Within ML-r²SCAN+U+rVV10, RbSrUCl6 (space group P-31c) is found to have a shear modulus of elasticity of 5.9 GPa.

AgIn3Se5 (space group P1) was studied in ML-r²SCAN+rVV10, where its shear modulus of elasticity equals 14.5 GPa.

Ba₂Ca₂BiPPt₁₆ (space group P-31m) was studied in ML-r2SCAN meta-GGA, where its shear modulus of elasticity equals 46.3 GPa.

Within ML-r2SCAN meta-GGA, Ca₂CdMgZr₂Ti₂O₁₂ (space group P4₂) is found to have a shear modulus of elasticity of 96 GPa.

Within ML-r²SCAN+rVV10, HoO(NO₃) (space group Aem2) is found to have a shear modulus of elasticity of 33.2 GPa.

SrMg₂Ti₅Si₃ (space group Pm) was studied in ML-r2SCAN meta-GGA, where its shear modulus of elasticity equals 47.9 GPa.

ScRh36Sn23 (space group R3) was studied in ML-r2SCAN meta-GGA, where its shear modulus of elasticity equals 51 GPa.

Cs2Th2SnTe6 (space group C2/m) was studied in ML-r²SCAN+rVV10, where its shear modulus of elasticity equals 11.4 GPa.